# Learned estimates of DFT results (not first-principles results)

At the ML-DFT-r2SCAN level, LuBi3Ge3Se9S3 (space group R3c) shows a shear modulus μ of 16.3 GPa.
According to ML-r2SCAN+rVV10 and PBEsol+U, cobalt thiocyanate (space group C2/m) has an ε(0) of 7.2.
At the ML-DFT-r2SCAN level, CaAlGeF (space group P3m1) shows a r2SCAN electronic dielectric constant of 9.2.
At the ML model of a learned potential level, non-crystalline gallium-germanium-silicon-tellurium-selenium (8 at.% Ga, 26 at.% Ge, 7 at.% Si, 46 at.% Te and 13 at.% Se) shows a mass density of 4.91 g/cm³.